These calculated values have been blurred a little, so none is exact

monoclinic HfO2, Si on Hf's site next to Ti on Hf's site | approximate HSE06 | position of the +1/0 level above the VBM: 0.94 eV
Hf0.5Zr0.5O2 in hafnia's polar orthorhombic form, with Hf and Zr in alternate (001) planes, Ta substituting for Hf immediately neighbouring Ga on the Hf sublattice | approximate HSE06 (remark: the host may rearrange around Ga_Hf–Ta_Hf(+2)) | +2/+1 transition level relative to the CBM (downward): 4.81 eV